Surrogate-model predictions

At the ML-predicted r2SCAN+rVV10 level, a Cu3Au(111)/ZnF2(100) (rutile structure) stack (remark: this method has passed no lab check, and failed one on pairs that react) shows an interfacial work of separation of 0.6 J/m2.
At the ML-predicted r2SCAN+rVV10 level, Pnma PtGe(101) on P6/mmm NbB2(0001) shows an interfacial work of separation of 4.36 J/m2.
At the ML-predicted r2SCAN+rVV10 level, hexagonal Ru(10-11) on top of rhombohedral KNdTe2(10-14) (remark: this method failed a lab check: work of separation) shows an interfacial work of separation of 1.81 J/m2.
According to ML-predicted r2SCAN+rVV10, cubic BaMoO3(100) on top of tetragonal TiAl(110) has an interfacial work of separation of 3.54 J/m2.
At the ML-predicted r2SCAN+rVV10 level, Fd-3m LaMg2(100) on R-3m Ti8C5(01-12) shows an interfacial work of separation of 2.17 J/m2.
According to ML-predicted r2SCAN+rVV10, cubic YSb(100) on top of rhombohedral TlBiS2(01-12) (remark: this method failed a lab check: work of separation) has an interfacial work of separation of 0.64 J/m2.
At the ML-predicted r2SCAN+rVV10 level, a Ni(111)/ZnGa2O4(001) (spinel structure) stack (remark: this method failed a lab check: a work of adhesion's change between two substrates) shows an interfacial work of separation of 1.67 J/m2.
According to ML-predicted r2SCAN+rVV10, hexagonal Co(10-11) on top of cubic YMg(111) has an interfacial work of separation of 3.01 J/m2.
According to ML-predicted r2SCAN+rVV10, cubic NdSe(100) on top of face-centered cubic Au(111) has an interfacial work of separation of 1.89 J/m2.
According to ML-predicted r2SCAN+rVV10, face-centered cubic Au(111) on top of Cu3Au-type NbIr3(110) has an interfacial work of separation of 3.45 J/m2.
At the ML-predicted r2SCAN+rVV10 level, Fd-3m YRh2(110) on Cc Cu2SiSe3(010) (remark: this method failed a lab check: work of separation) shows an interfacial work of separation of 2.64 J/m2.
According to ML-predicted r2SCAN+rVV10, hexagonal Mg(0001) on top of orthorhombic ZrGe2(021) has an interfacial work of separation of 1.6 J/m2.
According to ML-predicted r2SCAN+rVV10, orthorhombic Rb2P3(111) on top of pyrite-type PtAs2(100) has an interfacial work of separation of 0.75 J/m2.
According to ML-predicted r2SCAN+rVV10, body-centered tetragonal Pa(110) on top of face-centered cubic Au(111) has an interfacial work of separation of 3.43 J/m2.
At the ML-predicted r2SCAN+rVV10 level, Pnma MoGe2(001) on Pmn21 Cu2CdSiS4(110) (remark: this method failed a lab check: work of separation) shows an interfacial work of separation of 1.28 J/m2.
At the ML-predicted r2SCAN+rVV10 level, MgCu2-type HfMo2(111) on top of zircon-type TaBO4(110) (remark: this method failed a lab check: work of separation) shows an interfacial work of separation of 3.11 J/m2.